Machine-learning estimates, not calculations

According to surrogate r2SCAN+rVV10, cubic SrO(100)/tetragonal TlAlF4(001) has a work of separation of 0.44 J/m².
At the surrogate r2SCAN+rVV10 level, cubic Ir(111)/hexagonal ScB2(0001) shows a work of separation of 5.41 J/m².
According to surrogate r2SCAN+rVV10, orthorhombic InGaN2(110) [wurtzite (10-10)]/orthorhombic AlInN2(010) [wurtzite (10-10)] has a work of separation of 3.73 J/m².
According to surrogate r2SCAN+rVV10, Pnma FeB(001) on P63/mmc Tc(10-10) has a work of separation of 4.32 J/m².
According to surrogate r2SCAN+rVV10, I41/amd YSi2(101) on P-3m1 Pr2O2Se(01-11) (remark: this method failed a lab check: work of separation) has a work of separation of 1.34 J/m².
At the surrogate r2SCAN+rVV10 level, hexagonal Zr5Al3C(10-10)/tetragonal CdSiAs2(110) (remark: this method failed a lab check: work of separation) shows a work of separation of 2.22 J/m².
According to surrogate r2SCAN+rVV10, a Cd(0001)/Li2O(111) stack (remark: this method failed a lab check: a work of adhesion's change between two substrates) has a work of separation of 0.46 J/m².
At the surrogate r2SCAN+rVV10 level, cubic LaPt2(110)/monoclinic Hf2Te(001) shows a work of separation of 1.92 J/m².
At the surrogate r2SCAN+rVV10 level, cubic YIr2(111)/cubic BN(111)A (remark: this method failed a lab check: work of separation) shows a work of separation of 3.44 J/m².
According to surrogate r2SCAN+rVV10, a Sr(111)/TiC(001) stack (remark: this method has passed no lab check, and failed one on pairs that react) has a work of separation of 1.4 J/m².
According to surrogate r2SCAN+rVV10, rhombohedral Bi2GeTe4(0001)/cubic C(111) has a work of separation of 0.97 J/m².
According to surrogate r2SCAN+rVV10, tetragonal Ni2B(110)/tetragonal Nb4N5(100) has a work of separation of 3.78 J/m².
At the surrogate r2SCAN+rVV10 level, P63mc AlN(11-20) on Fm-3m K2Pt(110) shows a work of separation of 0.82 J/m².
At the surrogate r2SCAN+rVV10 level, tetragonal Nb5Se4(100)/cubic Nb(110) shows a work of separation of 1.92 J/m².
At the surrogate r2SCAN+rVV10 level, hexagonal MoP(10-10)/tetragonal AgGaTe2(110) (remark: this method failed a lab check: work of separation) shows a work of separation of 0.78 J/m².
According to surrogate r2SCAN+rVV10, tetragonal MnIr(112)/cubic LaRh2(100) has a work of separation of 3.76 J/m².
At the surrogate r2SCAN+rVV10 level, cubic ScPd3(110)/cubic La2O3(110) (remark: this method failed a lab check: work of separation) shows a work of separation of 2.07 J/m².
At the surrogate r2SCAN+rVV10 level, hexagonal Cd(10-11)/cubic YPt2(110) shows a work of separation of 2.58 J/m².
At the surrogate r2SCAN+rVV10 level, monoclinic TaTe2(20-1)/trigonal CaZn2As2(0001) (remark: this method failed a lab check: work of separation) shows a work of separation of 0.44 J/m².
According to surrogate r2SCAN+rVV10, hexagonal Pt2B(10-10)/hexagonal V2AlC(0001) has a work of separation of 5.18 J/m².
At the surrogate r2SCAN+rVV10 level, Fm-3m Cu(100) on P-3m1 CaCd2P2(10-11) (remark: this method failed a lab check: work of separation) shows a work of separation of 1.51 J/m².
At the surrogate r2SCAN+rVV10 level, tetragonal Y2BiO2(103)/cubic LiGa(110) shows a work of separation of 1.01 J/m².
At the surrogate r2SCAN+rVV10 level, P-3m1 TiSe2(0001) on P63/mmc Zr(10-10) shows a work of separation of 2.41 J/m².
According to surrogate r2SCAN+rVV10, tetragonal Mo2N(101)/trigonal Ni2In3(10-10) has a work of separation of 4.33 J/m².
At the surrogate r2SCAN+rVV10 level, cubic SrTl(111)/cubic Mg2GeO4(111) (remark: this method failed a lab check: work of separation) shows a work of separation of 2.2 J/m².
According to surrogate r2SCAN+rVV10, cubic Pt(100)/cubic GaSb(100) (remark: this method failed a lab check: work of separation) has a work of separation of 3.63 J/m².
According to surrogate r2SCAN+rVV10, Pm-3m HoHg(100) on Fm-3m Pd(111) has a work of separation of 4.38 J/m².
At the surrogate r2SCAN+rVV10 level, hexagonal ThIr5(0001)/cubic Si(100) (remark: this method failed a lab check: work of separation) shows a work of separation of 5.18 J/m².
According to surrogate r2SCAN+rVV10, tetragonal ZrAl3(001)/tetragonal LaOBr(001) (remark: this method failed a lab check: work of separation) has a work of separation of 0.58 J/m².
According to surrogate r2SCAN+rVV10, Tl(0001) on WSi-ended W5Si3(110) (W5Si3 structure) (remark: this method has passed no lab check, and failed one on pairs that react) has a work of separation of 1.93 J/m².
According to surrogate r2SCAN+rVV10, tetragonal Ti5Si4(101)/hexagonal NbSi2(10-10) has a work of separation of 3.51 J/m².
At the surrogate r2SCAN+rVV10 level, W(100) [Im-3m]/orthorhombic OsSb2(010) (remark: this method failed a lab check: work of separation) shows a work of separation of 3.35 J/m².